Estimated by a model fitted to DFT

At the estimated r2SCAN+rVV10 level, hexagonal NbN (10-12) on cubic ScAl3 (110) shows an ideal work of separation of 3.37 J/m².
According to estimated r2SCAN+rVV10, Pm-3m YbHg(110) on Pbcm TlF(100) (remark: this method failed a lab check: work of separation) has an ideal work of separation of 0.8 J/m².
According to estimated r2SCAN+rVV10, rhombohedral AlF3 (0001) on hexagonal Sc2O2S (0001) has an ideal work of separation of 0.83 J/m².
At the estimated r2SCAN+rVV10 level, cubic ZrRu (110) on tetragonal Pd4Se (100) shows an ideal work of separation of 4.25 J/m².
At the estimated r2SCAN+rVV10 level, hexagonal NbSe2 (0001) on trigonal SrMg2Sb2 (10-11) (remark: this method failed a lab check: work of separation) shows an ideal work of separation of 0.62 J/m².
According to estimated r2SCAN+rVV10, Fm-3m Ag(111) on P21/m ZrS3(001) (remark: this method failed a lab check: work of separation) has an ideal work of separation of 0.71 J/m².
At the estimated r2SCAN+rVV10 level, Immm V3B4(110) on Fm-3m TiN(100) shows an ideal work of separation of 3.77 J/m².
At the estimated r2SCAN+rVV10 level, an AgMg (110) coating on LiF (001) (rock salt type) (remark: this method failed a lab check: a work of adhesion's change between two substrates) shows an ideal work of separation of 0.48 J/m².